MgTcCl2F4 (space group Immm, #71) / ML-r2SCAN (remark: without LO-TO splitting) / highest optical phonon frequency at Γ: 598 cm⁻¹
Ba6O3Se2S (space group C2/m) / ML-r²SCAN+rVV10 (remark: without LO-TO splitting) / highest optical phonon frequency at Γ: 339 cm⁻¹
BaSrLa2Zr2Sc2O12 (space group P2_1, #4) / ML-r2SCAN (remark: without LO-TO splitting) / highest optical phonon frequency at Γ: 753 cm⁻¹
CaFeTi(AsO4)3 (space group P2_12_12_1, #19) / ML-r²SCAN+U (remark: without LO-TO splitting) / highest optical phonon frequency at Γ: 990 cm⁻¹